1. Ba7NiB4Sb4Pd24 (P1): ML-DFT (r2SCAN) unscreened plasma frequency 2.10 eV
2. fcc Cu (111) on a trigonal Si3N4 (10-10) substrate: ML-r²SCAN+rVV10 with HSE06 band edges (remark: this method failed a lab check) electron barrier height 4.26 eV
3. glassy S10Sb11Se79: ML-DFT (r2SCAN) (remark: a learned potential made the glass) static relative permittivity 11.1
4. SrPb(CO3)2 (Pmc21), O vacancy: ML-DD-RSH-CAM (remark: further charges may be stable) acceptor level (-1/0) above Ev 6.03 eV
5. monoclinic barium calcium tungstate (C2): ML-DFT (r2SCAN) G-modulus 58 GPa
6. crystalline MoAlN2 on top of HfSiO4: ML-DFT (r2SCAN) (remark: a learned potential made the glass) work of separation with slabs frozen at the interface geometry 1.68 J m-2
7. tetragonal Y12ZnNi2Rh3 (P4_2/mnm): ML-DFT (r2SCAN) formation enthalpy -0.44 eV atom⁻¹
8. Ga3Cd on top of HfO2: ML-DFT (r2SCAN) (remark: a learned potential made the glass) work of separation with slabs frozen at the interface geometry 0.72 J m-2
9. AlGaN2 (10-10)–NbAu2 interface: ML-r²SCAN with HSE06 band edges (remark: this method failed a lab check) electron barrier height 1.55 eV
10. tetragonal PdBBi (P4/nmm): ML-r²SCAN+rVV10 predicted VBM–CBM gap 0.00 eV
11. GaN/Be0.7Tm0.3O1.15 interface: ML-r²SCAN with hybrid band edges (remark: a learned potential made the glass; this method failed a lab check; 4f levels left out) barrier height for electrons going from GaN to Be0.7Tm0.3O1.15 2.31 eV
12. orthorhombic CuAuGeSe3 (Pca2_1): ML-r²SCAN+rVV10 formation enthalpy -0.17 eV atom⁻¹
13. tetragonal Ni2MnAl (I4mm), neutral manganese vacancy defect, under manganese-rich conditions: ML-DFT (r2SCAN) formation energy E_f 1.59 eV
14. cubic LaSe (100) on a rhombohedral Bi2Te3 (0001) substrate: ML-r²SCAN+rVV10 with HSE06 band edges (remark: this method failed a lab check) electron barrier height -0.99 eV
15. Mn2AuS3 (Ibam), (112) surface: ML-r²SCAN+rVV10 valence band maximum below the vacuum level 5.71 eV
16. Al0.375Ga0.625As/Si0.09375Ge0.90625 on InP(001): ML-HSE06 with spin–orbit coupling (remark: this method failed a lab check) barrier height for holes going from Al0.375Ga0.625As to Si0.09375Ge0.90625 -0.67 eV
17. orthorhombic RuO(SO4) (Pnna), (011) facet: ML-DFT (r2SCAN) valence band maximum below the vacuum level 7.37 eV
18. monoclinic Zn4Al2O7 (C2/m): ML-hybrid DFT (HSE06) (remark: without LO-TO splitting) maximum zone-center phonon frequency (no LO-TO splitting) 787 cm^-1
19. monoclinic Mg3Re2TiO12 (P2/c), (010) facet: ML-DFT (r2SCAN) valence band maximum below the vacuum level 7.27 eV
20. Ca2GeMoO6 (P21): ML-r²SCAN+U me* 4.4 mₑ
21. F-43m InSb(110) on F-43m CdS(110): ML-r²SCAN+rVV10 with HSE06 band edges barrier height for holes going from InSb to CdS 1.76 eV
22. Pd (001)/Ca-terminated CaSnO3 (010) interface: ML-r²SCAN+rVV10 (remark: this method failed a lab check) separation work 1.22 J m-2
23. tetragonal Hf3Si2 (100) on a fcc Cu (100) substrate, coincidence cell 3: ML-r²SCAN+rVV10 (remark: this method failed a lab check) ideal work of separation (W_sep) 3.45 J m-2
24. orthorhombic GePRh2W2 (Pna2_1): ML-hybrid DFT (HSE06) predicted VBM–CBM gap 0.00 eV
25. SrZnFe(AsO4)2 (P-1): ML-r²SCAN+U me* 0.42 mₑ
26. tetragonal MgCd2Te3 (P4_2/mnm), (110) facet: ML-DFT (r2SCAN) specific surface energy 0.26 J m-2
27. hexagonal Ac3(TeO6)(BO3) (P6_3), temperature: 300 K: ML-DFT (r2SCAN) isotopically pure lattice thermal conductivity 2.51 W m-1 K-1
28. tetragonal Ca7Y3ScAs4S7 (I4/mmm), (116) facet: ML-DFT (r2SCAN) valence band maximum below the vacuum level 3.84 eV
29. InGe (I41/a): ML-hybrid DFT (HSE06) predicted VBM–CBM gap 0.00 eV
30. trigonal Ca2GaAl (P3m1): ML-DFT (r2SCAN) unscreened plasma frequency 3.12 eV
31. cubic Li2Cu2O (Fd-3m), (110) facet: ML-r²SCAN+rVV10 specific surface energy 0.95 J m-2
32. orthorhombic LuGaO3 (Cmc2_1): ML-DFT (r2SCAN) electronic part of the relative permittivity (εel) 3.73